{"formula": "AuRu gate on a-ZrO2", "xc": "ML-r2SCAN", "remark": "a learned potential made the glass", "unrelaxed work of separation [J/m2]": 0.6}